Machine-learning estimates, not calculations

Q: What does ML-predicted r2SCAN+rVV10 give for WN(10-12) (P-6m2)/Ir(100) (Fm-3m)?
A: The ideal work of separation (W_sep) is 5.89 J/m^2.

Task: estimate the ML-predicted r2SCAN+rVV10 result for ScGe(001) (Cmcm)/HfB12(110) (Fm-3m).
Answer: ideal work of separation (W_sep) 3.09 J/m^2

Task: estimate the ML-predicted r2SCAN+rVV10 result for Ca(100) (Fm-3m)/Ta2Si(211) (I4/mcm).
Answer: ideal work of separation (W_sep) 2.17 J/m^2

Q: What does ML-predicted r2SCAN+rVV10 give for TiRu(110) (Pm-3m)/KPrS2(10-14) (R-3m) (remark: this method failed a lab check: work of separation)?
A: The ideal work of separation (W_sep) is 1.58 J/m^2.

Q: What does ML-predicted r2SCAN+rVV10 give for Hf(0001) on La2SiO5(−101) (X1 oxyorthosilicate type) (remark: this method failed a lab check: a work of adhesion's change between two substrates)?
A: The separation work is 1.58 J/m^2.

Q: What does ML-predicted r2SCAN+rVV10 give for RuSi(100) (P213)/BaZrO3(100) (Pm-3m)?
A: The ideal work of separation (W_sep) is 1.58 J/m^2.

Task: estimate the ML-predicted r2SCAN+rVV10 result for Sc(0001) on TaN(10−11) (ε-TaN structure) (remark: this method has passed no lab check, and failed one on pairs that react).
Answer: separation work 4.05 J/m^2

Task: estimate the ML-predicted r2SCAN+rVV10 result for MoO2(001) (P42/mnm)/Nb3Se4(10-10) (P63/m).
Answer: ideal work of separation (W_sep) 1.57 J/m^2

Q: What does ML-predicted r2SCAN+rVV10 give for Nb3B2(100) (P4/mbm)/Cu2GeTe3(010) (Imm2)?
A: The ideal work of separation (W_sep) is 3.02 J/m^2.

Task: estimate the ML-predicted r2SCAN+rVV10 result for SrF2(110) (Fm-3m)/SrP(10-10) (P-62m).
Answer: ideal work of separation (W_sep) 0.84 J/m^2

Q: What does ML-predicted r2SCAN+rVV10 give for R-3m RbErO2(0001) on R-3m CuInO2(01-12)?
A: The ideal work of separation (W_sep) is 0.56 J/m^2.

Q: What does ML-predicted r2SCAN+rVV10 give for NbIr(110) (P4/mmm)/ZnSe(110) (F-43m) (remark: this method failed a lab check: work of separation)?
A: The ideal work of separation (W_sep) is 2 J/m^2.

Task: estimate the ML-predicted r2SCAN+rVV10 result for Sr(001) on MgWO4(010) (wolframite type) (remark: this method failed a lab check: a work of adhesion's change between two substrates).
Answer: separation work 0.88 J/m^2

Q: What does ML-predicted r2SCAN+rVV10 give for TiSi2(021) (Cmcm)/YB2(10-11) (P6/mmm)?
A: The ideal work of separation (W_sep) is 2.42 J/m^2.

Task: estimate the ML-predicted r2SCAN+rVV10 result for Mo2N(001) (I41/amd)/Gd2BiO2(001) (I4/mmm).
Answer: ideal work of separation (W_sep) 2.67 J/m^2

Task: estimate the ML-predicted r2SCAN+rVV10 result for MgB2(0001) (P6/mmm)/TaTe2(20-1) (C2/m).
Answer: ideal work of separation (W_sep) 0.88 J/m^2